Surrogate-model predictions

Crystal; System; Functional; Pairing energy for Mg_Be⁻² + Cᵢ⁻² -> (Mg_Be–Cᵢ)⁻⁴ (isolated defects minus complex) [eV]
wurtzite BeO; complex formed by a C interstitial defect and Mg at the Be position; estimated HSE06 hybrid DFT; 0.13